# Properties predicted by machine learning for possibly hypothetical materials (not simulated directly)

With ML-r2SCAN meta-GGA, we obtain for As in an hcp Co matrix (T = 500 K) a grain boundary segregation free energy of -0.51 eV.

With ML-r2SCAN meta-GGA, we obtain for Ta in Al at 450 K a grain boundary segregation free energy of -0.32 eV.

With ML-r2SCAN meta-GGA, we obtain for F in Rh at 400 K a grain boundary segregation free energy of -1.45 eV.

With ML-r2SCAN meta-GGA, we obtain for Ru-doped Ni at 400 K a grain boundary segregation free energy of -0.23 eV.

Calculations on B-doped Al at 500 K with ML-r2SCAN meta-GGA yield a grain boundary segregation free energy of -0.84 eV.

With ML-r2SCAN meta-GGA, we obtain for Os-doped Pt at 600 K a grain boundary segregation free energy of 0.01 eV.

With ML-r2SCAN meta-GGA, we obtain for Re-doped Al at 500 K a grain boundary segregation free energy of -0.30 eV.

With ML-r2SCAN meta-GGA, we obtain for S-doped Rh at 900 K a grain boundary segregation free energy of -1.52 eV.

With ML-r2SCAN meta-GGA, we obtain for Pt in Al at 800 K a grain boundary segregation free energy of -0.56 eV.

With ML-r2SCAN meta-GGA, we obtain for Co-doped Mo at 450 K a grain boundary segregation free energy of -1.08 eV.

With ML-r2SCAN meta-GGA, we obtain for Ga-doped Au at 700 K a grain boundary segregation free energy of -0.29 eV.

Calculations on Sn-doped Ag at 900 K with ML-r2SCAN meta-GGA yield a grain boundary segregation free energy of -0.13 eV.

Calculations on In-doped Co at 900 K with ML-r2SCAN meta-GGA yield a grain boundary segregation free energy of -0.67 eV.

Calculations on Bi-doped Mo at 600 K with ML-r2SCAN meta-GGA yield a grain boundary segregation free energy of -1.64 eV.

With ML-r2SCAN meta-GGA, we obtain for F-doped Ni at 900 K a grain boundary segregation free energy of -1.40 eV.

Calculations on Ga in Ti at 600 K with ML-r2SCAN meta-GGA yield a grain boundary segregation free energy of -0.25 eV.

Calculations on Ca-doped Al at 650 K with ML-r2SCAN meta-GGA yield a grain boundary segregation free energy of -1.08 eV.

Calculations on H in Rh at 900 K with ML-r2SCAN meta-GGA yield a grain boundary segregation free energy of -0.36 eV.

Calculations on Ni-doped Mo at 750 K with ML-r2SCAN meta-GGA yield a grain boundary segregation free energy of -1.20 eV.

Calculations on As-doped Pt at 900 K with ML-r2SCAN meta-GGA yield a grain boundary segregation free energy of -0.65 eV.

Calculations on Au-doped Ta at 800 K with ML-r2SCAN meta-GGA yield a grain boundary segregation free energy of -0.52 eV.

With ML-r2SCAN meta-GGA, we obtain for In in an hcp Co matrix (T = 450 K) a grain boundary segregation free energy of -0.60 eV.

Calculations on Pd-doped Ta at 700 K with ML-r2SCAN meta-GGA yield a grain boundary segregation free energy of -0.52 eV.

With ML-r2SCAN meta-GGA, we obtain for Au in Cu at 500 K a grain boundary segregation free energy of -0.33 eV.